Predictions of a model fitted to DFT for known or invented materials (not first-principles results)

Within ML-HSE06+SOC, GaAs/Cd0.3125Hg0.6875S on InP(001) (remark: this method failed a lab check) is found to have a VBO (GaAs relative to Cd0.3125Hg0.6875S) of 0.81 eV.
InAs/GaAs on GaSb(110) was studied in ML-HSE06+SOC (remark: this method failed a lab check), where its VBO (InAs relative to GaAs) equals -0.27 eV.
Si0.03125Ge0.96875/Al0.0625Ga0.9375As0.4375P0.5625 on Ge(001) was studied in ML-HSE06+SOC (remark: this method failed a lab check), where its VBO (Si0.03125Ge0.96875 relative to Al0.0625Ga0.9375As0.4375P0.5625) equals 0.70 eV.
Within ML-HSE06+SOC, the In0.1875Ga0.8125As0.9375Sb0.0625/In0.25Al0.375Ga0.375As heterojunction, (110) orientation, at the in-plane lattice constant of InP (remark: this method failed a lab check) is found to have a VBO (In0.1875Ga0.8125As0.9375Sb0.0625 relative to In0.25Al0.375Ga0.375As) of 0.27 eV.